Machine-learning estimates, not calculations

monoclinic Ga2O3, Sr on Ga's site next to interstitial Fe by ML-estimated HSE06 => binding energy (positive if they attract) (Sr_Ga(-1) + Fe_i(+2) → Sr_Ga–Fe_i(+1)) 1.06 eV
hexagonal BN, Cd on the B sublattice and O occupying one N site side by side by surrogate HSE06 => energy lowering upon pairing, Cd_B(-1) + O_N(0) → Cd_B–O_N(-1) 2.6 eV
wurtzite AlN, 1NN complex of As occupying one N site with substitutional P on the Al site by estimated HSE06 => binding energy in the neutral charge state 1.3 eV
α-quartz SiO2, nearest-neighbor pair of an extra, interstitial F atom and an extra, interstitial Cu atom by ML-estimated HSE06 => binding energy of the neutral pair 5.87 eV
4H-SiC, nearest-neighbor pair of substitutional Mg on the Si sublattice and Al in place of one C atom by ML-predicted HSE06 (remark: shallow levels aren't counted) => transition level above valence band (+2/+1) 0.38 eV
diamond cubic Si (Fd-3m), complex of a copper interstitial and interstitial nitrogen by ML-predicted HSE06 (remark: shallow levels aren't counted) => position of the +1/0 level above the VBM 0.14 eV
wurtzite GaN, H interstitial beside a Sr atom occupying a Ga site by surrogate HSE06 => binding energy of the neutral pair 4.02 eV
theta-Al2O3, Si_O substitution paired with Sr at an Al site by ML-predicted HSE06 => defect-pair binding energy for Si_O(-1) + Sr_Al(-1) → Si_O–Sr_Al(-2) -0.13 eV